Estimates, from a fitted model

For each compound: ML-estimated band gap energy [electron-volts]; ML-estimated formation enthalpy [eV per atom]; ML-estimated static relative permittivity; ML-estimated heat conductivity [W m⁻¹ K⁻¹]
Tm0.69Ti1.31O2.28N0.66, 0.40 -3.09 21.1 2.92
ReTeSe, 0.80 -0.33 16.6 6.6
I$\bar{4}$ Cu$_2$ZnSnS$_{1.4}$Se$_{2.6}$, 1.15 -0.53 12.3 3.06
P2$_1$/c H$_5$CuBrSC$_2$N$_6$, 2.51 0.01 4.74 1.74
ordered Zn$_{0.5}$Cd$_{1.5}$SF$_2$, 3.26 -1.81 12.6 1.60
LuTe$_{0.64}$Se$_{0.36}$Br, 2.24 -1.82 10.5 1.76
YbAg3Te3, 0.52 -0.60 17.6 0.428
Lu$_{0.63}$Pr$_{0.37}$VO$_4$, 3.46 -3.13 11.3 5.9
InKS$_6$Te$_2$, 2.05 -0.44 16.5 0.83
Sm(InS$_2$)$_3$, 1.11 -1.15 21.9 1.04
P$\bar{1}$ InHg$_7$S$_6$Cl$_{4.8}$F$_{0.2}$, 2.46 -0.58 17.4 0.425
Rb$_2$Hg$_3$S$_4$, 2.64 -0.69 13.3 0.54
ordered AgBr$_{0.5}$Cl$_{0.5}$, 2.74 -0.58 11.5 0.72
Ge$_{0.18}$S$_{0.2}$Pb$_{0.8}$Se$_{0.82}$, 0.66 -0.45 80 0.471
KLiZn$_2$O$_3$, 3.50 -1.82 9.8 3.08
KSnP, 1.06 -0.46 11.4 2.49